Surrogate-model predictions for possibly hypothetical materials:

Calculations on the Y-Rh-Zn-Sn compound Y₃RhZn₃Sn₂ [P6̄2m] with ML-r2SCAN yield a ratio of bulk modulus to shear modulus of 2.10.
Calculations on the Hf-Ir-Zn compound Hf₄IrZn₃ [P4/mmm] with ML-r2SCAN yield a ratio of bulk modulus to shear modulus of 3.06.